At the ML-r²SCAN level, the (3 1 0) AgVTi₂O₆ surface (C2/m) shows an ionisation energy of 5.2 eV.

At the ML-r²SCAN level, the (0001) Cs₃AcV₂O₈ surface (P3̄m1) shows an ionisation energy of 5.5 eV.

At the ML-r²SCAN level, the (110) surface of Ca6SiN2Se (Fm-3m) shows an ionisation energy of 2.0 eV.

At the ML-r²SCAN+rVV10 level, the (1 0 0) Pb₂AlSbS₅ surface (Pnma) shows an ionisation energy of 5.7 eV.

According to ML-r²SCAN, the (1 0 0) surface plane of AcO(NO₃) (Pmmn) has an ionisation energy of 6.8 eV.

At the ML-r²SCAN+rVV10 level, the (1 2 0) MgBe₄TeS₄ surface (I4̄) shows an ionisation energy of 6.3 eV.

At the ML-r²SCAN level, the (1 0 0) BeAl₂O₄ surface (Fd3̄m) shows an ionisation energy of 6.5 eV.

According to ML-r²SCAN, the (0 0 1) BaNb₂O₆ surface (P1̄) has an ionisation energy of 6.2 eV.

According to ML-r²SCAN, the (0 1 0) Mg₂CdFe₂Ge₂As₂P₄ surface (Cc) has an ionisation energy of 4.9 eV.

At the ML-r²SCAN+rVV10 level, the (1 2̄ 2) Li₂Cr₂O₇ surface (P1̄) shows an ionisation energy of 8.1 eV.

According to ML-r²SCAN, the (1 1 1̄) Na₆Hf₃Te₉Se₂S surface (P2₁/c) has an ionisation energy of 4.7 eV.

At the ML-r²SCAN+rVV10 level, the (1 1 1) Na₂CsGdH₆ surface (Fm3̄m) shows an ionisation energy of 4.2 eV.

At the ML-r²SCAN+U level, the (011̄2) CoF₃ surface (R3̄c) shows an ionisation energy of 9.6 eV.

At the ML-r²SCAN+rVV10 level, the (011̄2) La₆Al₃Br₆N₇ surface (R3̄m) shows an ionisation energy of 4.4 eV.

According to ML-r²SCAN, the (0 1 0) Sr₃Al₂SiPbO₉ surface (Pnnm) has an ionisation energy of 4.5 eV.

At the ML-r²SCAN level, the (1 0 0) CaBiZnVO₆ surface (Pnma) shows an ionisation energy of 6.8 eV.

At the ML-r²SCAN+U level, the (100) surface of Tl2Al2(SO4)3 (P213) shows an ionisation energy of 7.0 eV.

According to ML-r²SCAN+U, the (112̄0) SrFeHf(PO₄)₃ surface (R3c) has an ionisation energy of 7.6 eV.

At the ML-r²SCAN level, the (1 0 0) Na₂SrGeS₄ surface (I4̄2m) shows an ionisation energy of 6.4 eV.

According to ML-r²SCAN, the (1 0 0) Na₂ZrO₃ surface (C2/m) has an ionisation energy of 4.6 eV.

According to ML-r²SCAN, the (101̄4) Ca₃CTe surface (R3̄m) has an ionisation energy of 3.0 eV.

According to ML-r²SCAN+rVV10, the (11-1) surface of Tl2Te3 (C2/c) has an ionisation energy of 4.7 eV.

At the ML-r²SCAN level, the (0001) Ca₆SrI₁₄ surface (R3̄) shows an ionisation energy of 7.0 eV.

According to ML-r²SCAN, the (0 1 0) LuMnPO surface (Pmc2₁) has an ionisation energy of 4.0 eV.